Rough figures, taken from calculations and perturbed at random.

Modelling carbon occupying the arsenic site at the boundary between the Al0.5Ga0.5As layer and the underlying GaAs(001) (1.56×10¹⁴/cm²) with approximate HSE, one finds that the partition energy (inside Al0.5Ga0.5As less inside GaAs) is -0.15 eV.
Applied to Cl as an interstitial at the interface of AlN on GaN(0001) (2.85×10¹⁴ per cm²), approximate r²SCAN gives the partition energy (inside AlN less inside GaN) as 0.37 eV.
Applied to Sn in place of Ga or In at the interface of In0.5Ga0.5P on GaAs(001) (1.56×10¹⁴ per cm²), approximate HSE gives the partition energy (inside In0.5Ga0.5P less inside GaAs) as about -0.05 eV.
Approximate HSE partition energy (inside Ge less inside Si0.25Ge0.75) for Te_Ge or Te_Si at the Ge/Si0.25Ge0.75(001) heterointerface (1.59×10¹⁴/cm²) (remark: the alloy is an ordered stand-in): -0.08 eV.
